Estimates, from a fitted model

# ML-estimated hardness [GPa]; ML-estimated formation enthalpy [eV/atom]
Dy₅Ni₂Al₃ 4.38 -0.51
Ni₁₁Sb₈ 4.82 -0.28
As₀.₁₂B₁.₈₈CrMg₂Rh₅ (P4/mbm) 8.5 -0.49
Mn0.19Co0.81Ge 7.3 -0.20
EuGa₆ (Pm3̄m) 3.49 -0.36
Ca₁₂Ba₁₇O₂₉ 4.85 -3.03
MnSn 3.36 -0.09
Nd₃Ho₅O₁₂ 8.0 -3.84
YbTe₁₂ 0.85 -0.23
BaTe₂₅As₂₃ 0.95 -0.11
Ba₃Zn₇SnAs₈ 3.23 -0.64
Ti₀.₁V₀.₉C 32.7 -0.56
Ni3.76Pd0.24Si23 8.4 -0.11
Nb₃Rh₀.₁₇Au₀.₈₃ 6.4 -0.14
PrHo₂NbO₇ 8.6 -3.63
Pr₆Mg₃Mn₂SiGe₆ 4.62 -0.73
NaSbCa₃O₆ 5.5 -2.70
ErSb₀.₄₁Co₁.₅₉ 6.7 -0.49
HoGe₂B₂ 6.4 -0.49
RbSrLaS₃ 1.69 -2.21
HfTiVCrMoC₅ 23.7 -0.55
Cd₃Cu₆As₄Se₁₂ 1.80 -0.29
YbGaCo 4.72 -0.45
Fe₆Nb₇ 12.3 -0.09
Zr0.5Ti0.5B2 (P6/mmm) 23.6 -1.08
HfRhLaVZr (Im-3m) 4.08 -0.37
Te₂.₉₄As₁.₉₄Cu₀.₀₂₉₇Ag₀.₀₀₀₃ 1.48 -0.05
Tm3Pt2Si2 6.5 -1.19
Mn2GaB2 (Cmmm) 7.3 -0.35
BIr2 10.3 -0.13
ErFeAg₄ 2.74 -0.05
MnP₂ 11.8 -0.46